Surrogate-model predictions

alpha-quartz SiO2, complex of a germanium substitutional on silicon and interstitial nitrogen | ML-estimated HSE06 | Eb (Ge_Si[0] + N_i[+1] -> (Ge_Si–N_i)[+1], positive means attraction) 0.12 eV
monoclinic Ga2O3, complex of an aluminum substitutional on gallium and a strontium substitutional on gallium | estimated HSE06 (remark: shallow levels aren't counted) | ε(0/−1) − Ev 0.95 eV
GaN, complex of a tantalum substitutional on gallium and interstitial manganese | ML-HSE06 | Eb (Ta_Ga[+1] + Mn_i[0] -> (Ta_Ga–Mn_i)[+1], positive means attraction) 0.83 eV
diamond-cubic C, diffusion of carbon-site arsenic via carbon vacancies, 1+ charge state | ML-predicted r²SCAN | migration barrier 8.75 eV
zinc-blende SiGe (F-43m), C on Si's site next to Ni on Si's site, an ordered alloy | ML-estimated HSE06 (remark: shallow levels aren't counted) | ε(0/−1) − Ev 0.45 eV
HfSiO4 (I41/amd, #141), complex of a carbon substitutional on hafnium and a phosphorus substitutional on oxygen | ML-HSE06 | Eb (C_Hf[0] + P_O[+7] -> (C_Hf–P_O)[+7], positive means attraction) 3.98 eV
ZrHfO4 (Pc, #7), complex of a carbon substitutional on oxygen and interstitial beryllium, an ordered alloy | estimated HSE06 | Eb (C_O[−2] + Be_i[+2] -> (C_O–Be_i)[0], positive means attraction) 1.99 eV
3C-SiC, W_i migration, neutral charge state | ML-predicted HSE06 | migration barrier 2.23 eV
2H-MoS2 (P63/mmc, #194), complex of a carbon substitutional on sulfur and an indium substitutional on molybdenum | ML-estimated HSE06 | Eb (neutral pair from neutral constituents, positive means attraction) 0.46 eV
bixbyite In2O3 (Ia-3, #206), complex of interstitial fluorine and an oxygen self-interstitial | ML-estimated HSE06 | Eb (F_i[0] + O_i[+1] -> (F_i–O_i)[+1], positive means attraction) 0.77 eV
θ-Al2O3, complex of interstitial copper and interstitial hydrogen | surrogate HSE06 | Eb (Cu_i[+1] + H_i[−1] -> (Cu_i–H_i)[0], positive means attraction) 1.1 eV
baddeleyite-type HfO2, complex of a boron substitutional on hafnium and a nitrogen substitutional on oxygen | surrogate HSE06 | Eb (B_Hf[0] + N_O[+4] -> (B_Hf–N_O)[+4], positive means attraction) 3.89 eV
GaSb, diffusion of gallium-site manganese via gallium vacancies, 2+ charge state | ML-estimated r²SCAN | migration barrier 1.62 eV
diamond-cubic Ge (Fd-3m), Te on Ge's site next to interstitial F | surrogate HSE06 | Eb (neutral pair from neutral constituents, positive means attraction) 1.54 eV
rutile SnO2, complex of an aluminum substitutional on tin and a silicon substitutional on tin | estimated HSE06 (remark: shallow levels aren't counted) | ε(0/−1) − Ev 1.2 eV
BN (F-43m, #216), complex of an arsenic substitutional on nitrogen and a niobium substitutional on boron | estimated HSE06 (remark: shallow levels aren't counted) | ε(0/−1) − Ev 5.09 eV
GaAs, complex of an aluminum substitutional on gallium and a silicon substitutional on arsenic | surrogate HSE06 | Eb (neutral pair from neutral constituents, positive means attraction) -0.09 eV
GaP, complex of a sulfur substitutional on phosphorus and interstitial fluorine | ML-HSE06 | Eb (S_P[+1] + F_i[−1] -> (S_P–F_i)[0], positive means attraction) 0.59 eV
argutite (GeO2), complex of an yttrium substitutional on germanium and interstitial fluorine | ML-predicted HSE06 | Eb (Y_Ge[−1] + F_i[0] -> (Y_Ge–F_i)[−1], positive means attraction) 0.84 eV
diamond cubic Si (Fd-3m), Sb on Si's site next to interstitial Co | estimated HSE06 | Eb (Sb_Si[+1] + Co_i[0] -> (Sb_Si–Co_i)[+1], positive means attraction) -0.11 eV
A-type La2O3, complex of a sulfur substitutional on oxygen and a tantalum substitutional on lanthanum | surrogate HSE06 (remark: shallow levels aren't counted) | ε(+4/+2) − Ev 1.84 eV
cubic Y2O3, complex of a nitrogen substitutional on oxygen and a tantalum substitutional on yttrium | estimated HSE06 | Eb (EF at midgap, positive means attraction) 1.43 eV
m-ZrO2, complex of a silicon substitutional on zirconium and a tungsten substitutional on zirconium | estimated HSE06 | Eb (Si_Zr[−2] + W_Zr[−1] -> (Si_Zr–W_Zr)[−3], positive means attraction) -0.26 eV
ZnGaInO4 (P2/m, #10), complex of a missing indium atom and an oxygen self-interstitial, an ordered alloy | estimated HSE06 (remark: shallow levels aren't counted) | ε(+1/−1) − Ev 1.19 eV
InP, complex of a nitrogen substitutional on phosphorus and a titanium substitutional on indium | estimated HSE06 | Eb (N_P[0] + Ti_In[+1] -> (N_P–Ti_In)[+1], positive means attraction) -0.09 eV
β-Si3N4, complex of a germanium substitutional on silicon and a phosphorus substitutional on silicon | estimated HSE06 | Eb (neutral pair from neutral constituents, positive means attraction) 0.17 eV
2H-WSe2, complex of a calcium substitutional on tungsten and interstitial chromium | ML-predicted HSE06 (remark: shallow levels aren't counted) | Ec − ε(+1/0) 1.37 eV
AlN, complex of a gallium substitutional on aluminum and a selenium substitutional on nitrogen | ML-HSE06 | Eb (Ga_Al[0] + Se_N[+1] -> (Ga_Al–Se_N)[+1], positive means attraction) 0.13 eV
anatase TiO2 (I41/amd), Ag on Ti's site next to Zr on Ti's site | estimated HSE06 | Eb (Ag_Ti[0] + Zr_Ti[0] -> (Ag_Ti–Zr_Ti)[0], positive means attraction) 0.04 eV